# ML estimates for known or invented materials

When amorphous P62Te38 oxide is calculated with ML-DFT (r2SCAN) (remark: a learned potential made the glass), the εs is 12.4.